crystal	symmetry	functional	elastic constant (C12) [GPa]
Zr$_{3}$Pd$_{2}$CuAg$_{3}$	Immm	ML-r²SCAN	121
Gd$_{3}$Ca$_{4}$Ga$_{4}$	Immm	ML-r²SCAN	35
HfBe3BiSbO9	Cmm2	ML-PBEsol+U	95
Sr8BeCu7Ge24	I4mm	ML-r²SCAN	46
Sn$_{3}$V$_{2}$Se$_{3}$F$_{4}$	P$\bar{1}$	ML-r²SCAN+rVV10	29
Ti$_{3}$RhIr$_{2}$In$_{3}$	P$\bar{6}$2m	ML-r²SCAN	140
Cs$_{3}$BS$_{3}$	P2$_{1}$/c	ML-r²SCAN+rVV10	13
Sc$_{4}$Mn$_{3}$V$_{3}$GeTe$_{8}$	Cmcm	ML-r²SCAN	28
SnTi$_{4}$S$_{8}$	Pmm2	ML-r²SCAN	21
Sn$_{8}$Bi$_{64}$Se$_{7}$S	P3m1	ML-r²SCAN	22
NiGaS$_{2}$	Cc	ML-r²SCAN	57
strontium triarsenide	Cmcm	ML-r²SCAN+rVV10	28
Co$_{13}$Ga$_{3}$	Amm2	ML-r²SCAN	154
Tl$_{2}$Cu$_{2}$B$_{2}$S$_{5}$	Cm	ML-r²SCAN	19
MnTiTe$_{3}$	P2$_{1}$/m	ML-r²SCAN+rVV10	26
NaHgF3	Pm-3m	ML-r²SCAN	42
Pt$_{9}$AgIn$_{2}$	P4/mmm	ML-r²SCAN	195
Cu$_{6}$InP$_{3}$	Pmm2	ML-r²SCAN+rVV10	75
Ta$_{2}$RuPt$_{2}$Rh$_{3}$	I$\bar{4}$m2	ML-r²SCAN	223
Sr2SbCsS5	Cmc21	ML-r²SCAN+rVV10 and r²SCAN	21
TcCu4Al8	I4/mmm	ML-r²SCAN	80
MgGeAgIn	F$\bar{4}$3m	ML-r²SCAN	61
La$_{2}$Rh$_{4}$MgSb$_{3}$	P$\bar{4}$m2	ML-r²SCAN	79
PbRhAsO$_{6}$	P$\bar{3}$1c	ML-r²SCAN	136